Rough figures, taken from calculations and perturbed at random

According to approximate HSE06, Al replacing Sn adjacent to Al replacing Sn (Al_Sn–Al_Sn) in rutile O2Sn has an Eb (isolated defects minus complex) for EF at the CBM of -0.75 eV.

At the approximate HSE06 level, Sn replacing Hf adjacent to interstitial H (Sn_Hf–H_i) in monoclinic HfO2 shows an Eb (isolated defects minus complex) for neutral pair from neutral constituents of 0.69 eV.

At the approximate HSE06 level, Ga replacing Si adjacent to Ti replacing Si (Ga_Si–Ti_Si) in 4H-CSi (space group P6_3mc, #186) shows an Eb (isolated defects minus complex) for (Ga_Si-Ti_Si)^{-} from Ga_Si^{-} + Ti_Si^{0} of 0.11 eV.

At the approximate HSE06 level, Mg replacing Al adjacent to Zn replacing Al (Mg_Al–Zn_Al) in α-Al2O3 shows an Eb (isolated defects minus complex) for (Mg_Al-Zn_Al)^{2-} from Mg_Al^{-} + Zn_Al^{-} of -1.05 eV.

At the approximate HSE06 level, a missing Te atom adjacent to a missing Te atom (V_Te–V_Te) in CdTe shows an Eb (isolated defects minus complex) for (V_Te-V_Te)^{2+} from V_Te^{0} + V_Te^{2+} of 0.56 eV.

According to approximate HSE06, C on a lattice site adjacent to S on a lattice site (C_Ge–S_Ge) in Ge has an Eb (isolated defects minus complex) for neutral pair from neutral constituents of 0.69 eV.

According to approximate HSE06, an As-on-Ga antisite defect adjacent to B replacing Ga (As_Ga–B_Ga) in AsGa has an Eb (isolated defects minus complex) for (As_Ga-B_Ga)^{0} from As_Ga^{0} + B_Ga^{0} of 0.07 eV.

At the approximate HSE06 level, P replacing Si adjacent to Zr replacing Si (P_Si–Zr_Si) in alpha-quartz O2Si (space group P3_221, #154) (remark: the host may rearrange around P_Si–Zr_Si(-1)) shows an Eb (isolated defects minus complex) for (P_Si-Zr_Si)^{-} from P_Si^{-} + Zr_Si^{0} of 1.17 eV.